formula & symmetry & method & second-order elastic constant C$_{66}$ [GPa] \\
\hline
orthorhombic Mn$_{3}$Zn$_{3}$Pd$_{2}$ & Pmmm, no. 47 & ML-r2SCAN meta-GGA & 81.6 \\
SrAg2SnSe4 & I222 & ML-r2SCAN+rVV10 and r2SCAN & 18.6 \\
tetragonal La$_{2}$Rh$_{3}$IrSi$_{4}$ & P$\bar{4}$m2, no. 115 & ML-r2SCAN meta-GGA & 118.3 \\
tetragonal Mg$_{4}$Ag$_{3}$Al & P4/mmm, no. 123 & ML-r2SCAN meta-GGA & 48.7 \\
Ta7Nb & Cmmm & ML-r2SCAN meta-GGA & 61.3 \\
monoclinic ordered Al$_{0.5}$In$_{0.5}$SnWO$_{5}$ & C2/c, no. 15 & ML-r2SCAN+U & 47.8 \\
orthorhombic CdCo$_{3}$Au$_{8}$N$_{8}$ & Pca2$_{1}$, no. 29 & ML-r2SCAN+rVV10 & 25.1 \\
eveite (Mn$_{2}$(AsO$_{4}$)(OH)) & - & ML-r2SCAN+U & 31.3 \\
orthorhombic Ba$_{2}$CdO$_{3}$ & Immm, no. 71 & ML-r2SCAN meta-GGA & 36.2 \\
tetragonal Hf$_{5}$Zr$_{5}$Ni$_{2}$Pd$_{3}$ & P4mm, no. 99 & ML-r2SCAN meta-GGA & 54.0 \\
orthorhombic La$_{3}$ScN$_{2}$ & Immm, no. 71 & ML-r2SCAN+rVV10 & 36.5 \\
tetragonal Nb$_{3}$MnIn$_{4}$ & P4/mmm, no. 123 & ML-r2SCAN meta-GGA & 61.2 \\
Ti15Se2S3 & Pnma & ML-r2SCAN meta-GGA & 80.4 \\
monoclinic Cu$_{4}$ZnO$_{3}$ & P2$_{1}$/c, no. 14 & ML-r2SCAN meta-GGA & 20.4 \\
Lu5Si4 & P21/c & ML-r2SCAN meta-GGA & 55.2 \\
monoclinic Sc$_{8}$CoAg$_{2}$ & C2/m, no. 12 & ML-r2SCAN meta-GGA & 43.1 \\